These calculated values have been blurred a little, so none is exact.

Checked the approximate HSE06 (Ansatz, on a learned potential's structure, coarse mesh) segregation energy per point defect for a Σ5 twist (100) grain boundary in Cu with its roomy atom taken out and got about -0.9 eV.
If you need the conduction band step from ZrS3 to AlOCl for AlOCl/ZrS3 bilayer, approximate r²SCAN+rVV10 with HSE06 band edges gives about 3.5 eV.
Question: For PtTeSe/SnSe2 bilayer, what is the conduction band step from SnSe2 to PtTeSe in approximate r²SCAN+rVV10 with HSE06 band edges? Answer: about 0.64 eV.
Question: For the Te-on-As substitutional defect at the interface of In0.25Ga0.75As on (001)-oriented GaAs (1.56×10¹⁴ per cm²), what is the segregation energy from bulk GaAs in approximate DFT-HSE06? Answer: about -0.12 eV.
Density functional theory with approximate DFT-r2SCAN puts the migration barrier within the (0 0 1) plane for diffusion of interstitial Hf in YOF (No. 166, rhombohedral, +4 charge state) (remark: r2SCAN's barrier changed by +0.34 eV from the smaller supercell to the larger, so it may not be converged in the cell's size; In r2SCAN the search met a form with two or more host atoms on other elements' sites, 3.1 eV under the path's top; The lowest form's or the saddle's largest moves, in the smaller cell and then in HSE06, add up to over 0.8 Å, so HSE06's value is less sure) at 3.30 eV.
Going by approximate DFT-HSE06, the metastable (0/+1) thermodynamic transition level below the conduction band edge for substitutional C on the O site adjacent to substitutional C on the O site in β-Ga2O3 should be 1.5 eV.
Property: migration barrier in all three dimensions; system: diffusion of interstitial Al in CaF2 (No. 225, fluorite-type, +3 charge state) (remark: 2 of the search's elastic bands or relaxations gave no result, which could hide a lower path); approximate DFT-HSE06 value: about 1.55 eV.
If approximate DFT-r2SCAN is used for the Sb-on-P substitutional defect at the interface of In0.5Al0.5P on (001)-oriented In0.5Ga0.5P (1.55×10¹⁴ per cm²), the resulting partition energy in In0.5Al0.5P relative to In0.5Ga0.5P is about 0.19 eV.
Note on the Sc-for-Al or Sc-for-Ga substitution at the heterointerface of AlAs on (001)-oriented GaAs (1.56×10¹⁴ per cm²): band offset shift (AlAs − GaAs) with approximate DFT-r2SCAN is about 0.05 eV.
System: Mg in place of Ge or Si at the interface of Si0.5Ge0.5 on Ge(001) (1.55×10¹⁴ per cm²) (remark: the alloy is an ordered stand-in); functional: approximate DFT-r2SCAN; segregation energy from bulk Si0.5Ge0.5: -0.4 eV.
Based on approximate DFT-HSE06, the (-1/0) thermodynamic transition level above the valence band edge for a vacancy of Zn next to interstitial H in ZnTe (F-43m) is estimated at about 0.6 eV.
The E_f^vac obtained with approximate DFT-r2SCAN for vacancy-mediated Ta diffusion on the Nb sublattice in Nb (No. 229, bcc) is about 2.4 eV.
In the case of substitutional Mg on the Ga site adjacent to a Ga-site vacancy in zinc-blende GaAs (No. 216) (remark: Mg_Ga–v_Ga(0) can rearrange into a lower defect; the host may rearrange around Mg_Ga–v_Ga(0); Mg_Ga–v_Ga can rearrange into a lower defect), the (-2/0) thermodynamic transition level above the valence band edge from approximate DFT-r2SCAN is about 0.4 eV.
Approximate DFT-HSE06 | substitutional Ba on the Hf site adjacent to substitutional S on the O site in baddeleyite-type HfO2 (remark: Ba_Hf–S_O(+4) may not be converged) | metastable (+3/+4) thermodynamic transition level above the valence band edge | about 2.6 eV
Checked the approximate DFT-HSE06 (-2/-1) thermodynamic transition level above the valence band edge for substitutional Sc on the Hf site adjacent to substitutional W on the Hf site in monoclinic HfO2 and got 5.07 eV.
